# Surrogate-model predictions for known or invented materials

According to ML-DFT-r2SCAN, Rb5AgP2 (P213) has a max. longitudinal piezo coefficient d of 4.3 pC/N.

At the ML-DFT-r2SCAN level, Ba4Sr12Si7Ge (C2) shows a max. longitudinal piezo coefficient d of 5.5 pC/N.

According to ML-DFT-r2SCAN, Sn3GeO5 (P21) has a max. longitudinal piezo coefficient d of 8.9 pC/N.

At the ML-r²SCAN+rVV10 and r²SCAN level, Cu2ZrSeS2 (Pmm2) shows a max. longitudinal piezo coefficient d of 4.4 pC/N.